Compound & Symmetry & System & Method & Remark & Result \\
\hline
Sn$_{0.37}$Ga$_{0.33}$In$_{0.3}$O$_{1.69}$ glass & - & - & ML-r2SCAN+rVV10 & a learned potential made the glass & material density 6.3 g/cm3 \\
silicon tantalum oxynitride glass (Ta/(Si+Ta) = 0.45, N/(N+O) = 0.2) & - & - & an ML model of a learned potential & - & mass density ρ$_{m}$ 4.7 g/cm3 \\
Sr₂OIBr & P4̄m2 & - & ML-r2SCAN meta-GGA & - & ε(0) 8 \\
Rb$_{2}$AgAlP$_{2}$ & Ibam & - & ML-r2SCAN meta-GGA & - & electronic dielectric permittivity ε$_{el}$ (r2SCAN meta-GGA) 6.6 \\
amorphous Si19Se49Te32 & - & - & an ML model of a learned potential & - & mass density ρ$_{m}$ 4.1 g/cm3 \\
Ba$_{2}$GeSi & P2$_{1}$/m & - & ML-r2SCAN meta-GGA & - & unscreened plasma frequency 1.8 eV \\
single-layer PbI$_{2}$ on a Td-WTe$_{2}$ electrode & - & - & ML-r2SCAN+rVV10 & - & work of adhesion W$_{adh}$ for rigid separation 0.2 J/m^2 \\
Sr$_{0.47}$Y$_{0.28}$Zr$_{0.22}$Hf$_{0.03}$O$_{1.39}$ glass & - & - & ML-r2SCAN meta-GGA & a learned potential made the glass & low-frequency dielectric constant 17 \\
NbFeSb (100) deposited on CaCN$_{2}$ (11-20), lattice match 2 & - & - & ML-r2SCAN+rVV10 with HSE06 band edges & - & valence band offset (NbFeSb relative to CaCN$_{2}$) 1.9 eV \\
MgTa2N4 & P41212 & N migration by the interstitial mechanism, path: the easiest & ML-HSE06 on a learned potential's paths & - & migration energy barrier 0.9 eV \\
ZrV$_{6}$Sn$_{4}$ & R-3m & - & ML-r2SCAN meta-GGA & - & estimated E$_{g}$ 0.0 eV \\
CuGaMo$_{2}$O$_{8}$ & C2/c & (110) facet & ML-r2SCAN meta-GGA & - & surface energy σ 0.6 J/m^2 \\
Sr$_{6}$CaZr(BO$_{3}$)$_{6}$ & R-3 & C$_{\mathrm{O}}$ & ML-r2SCAN with HSE06 band edges & further charges may be stable & (1+/0) thermodynamic transition level above the valence band edge 2.8 eV \\
RbPaO3 & Pm-3m & - & ML-r2SCANh & without LO-TO splitting & highest-frequency Γ mode without LO–TO splitting 408 cm⁻¹ \\
interface of CaSnO$_{3}$ with LaAlO$_{3}$ (substrate: YInO$_{3}$(001)) & - & - & an ML model of a dielectric-dependent hybrid with spin–orbit coupling & this method failed a lab check & valence band offset (CaSnO$_{3}$ relative to LaAlO$_{3}$) -0.8 eV \\
Y$_{2}$LuAl$_{4}$BiO$_{12}$ & C2 & - & ML-HSE06 hybrid DFT & - & estimated E$_{g}$ 5.0 eV \\